Estimates for ideal, clean interfaces

fcc Rh(100) grown on orthorhombic OsP2(101) by estimated r²SCAN+rVV10 (remark: this method failed a lab check: work of separation) -> work of interfacial separation 4.15 J/m²
cubic ScSe(100) grown on tetragonal MnIr(112) by estimated r²SCAN+rVV10 -> work of interfacial separation 2.51 J/m²
α-Ti3SiC2(0001) grown on trigonal Ti3O(10-11) by estimated r²SCAN+rVV10 -> work of interfacial separation 4.45 J/m²
interface between Na(110) and OsO2(110) (rutile structure) by estimated r²SCAN+rVV10 (remark: this method has passed no lab check, and failed one on pairs that react) -> work of separation (WoS) 1.64 J/m²
orthorhombic Zr2Se(010) grown on tetragonal PdHg(110) by estimated r²SCAN+rVV10 -> work of interfacial separation 2.53 J/m²
Fm-3m Cu(100) on Cmcm HfSi2(010) by estimated r²SCAN+rVV10 -> work of interfacial separation 4.27 J/m²
interface between Ni(111) and V2C(110) (ζ-Fe2N structure) by estimated r²SCAN+rVV10 (remark: this method has passed no lab check, and failed one on pairs that react) -> work of separation (WoS) 4.24 J/m²
Fm-3m Pt(111) on P-3m1 La2O2S(0001) by estimated r²SCAN+rVV10 (remark: this method failed a lab check: work of separation) -> work of interfacial separation 1.37 J/m²
Im-3m Ra(110) on P4/nmm SnO(001) by estimated r²SCAN+rVV10 (remark: this method failed a lab check: work of separation) -> work of interfacial separation 0.53 J/m²
hcp Er(10-11) grown on δ-NbN(100) by estimated r²SCAN+rVV10 -> work of interfacial separation 2.99 J/m²
P-3m1 PtSe2(0001) on Fd-3m YPt2(111) by estimated r²SCAN+rVV10 -> work of interfacial separation 1.96 J/m²
interface between Ir(001) and KTaO3(110) (cubic perovskite structure) by estimated r²SCAN+rVV10 (remark: this method failed a lab check: a work of adhesion's change between two substrates) -> work of separation (WoS) 1.35 J/m²